Approximate values: calculated results with some random noise added.

For La on Hf's site next to Si on Hf's site in HfSiO4 (I41/amd), approximate r2SCAN meta-GGA gives the transition level above valence band (0/-1) as 0.6 eV.
Approximate HSE06 hybrid DFT predicts the transition level above valence band (-3/-4) for an oxygen–silicon divacancy (V_O–V_Si) in hafnon (HfSiO₄) (remark: the host may rearrange around v_O–v_Si(-4); v_O–v_Si(-4) may not be converged; v_O–v_Si can rearrange into a lower defect) to be 6.56 eV.
In the approximate HSE06 hybrid DFT description of the yttrium-hydrogen pair (Y_Ca–Hᵢ) in fluorite CaF₂ (remark: the host may rearrange around Y_Ca–H_i(-1); the host may rearrange around Y_Ca–H_i(-2)), the transition level above valence band (-1/-2) is 9.84 eV.
As for the carbon-platinum pair (C_Si–Pt_Si) in Si, the transition level above valence band (0/-1) with approximate r2SCAN meta-GGA comes out at 0.3 eV.
This section concerns the calcium-copper pair (Ca_Al–Cuᵢ) in sapphire (Al₂O₃), whose transition level above valence band (+1/0) in approximate r2SCAN meta-GGA is about 2.88 eV.
With the approximate r2SCAN meta-GGA functional, the transition level above valence band (-2/-3) for La on Zr's site next to W on Hf's site in HfZrO4 (Pc, an ordered alloy) works out to 4.2 eV.
If you need the transition level above valence band (0/-1) for the gallium-gallium pair (Ga_Sn–Ga_Sn) in cassiterite (SnO₂), approximate r2SCAN meta-GGA gives 0.59 eV.
Note that the approximate PBE0 transition level above valence band (0/-1) for a calcium-for-tin substitution in rutile SnO₂ is 1.29 eV.
Here the transition level above valence band (0/-2) for La on Zr's site next to Y on Zr's site in monoclinic ZrO2 (P21/c) is given by approximate r2SCAN meta-GGA as about 0.1 eV.
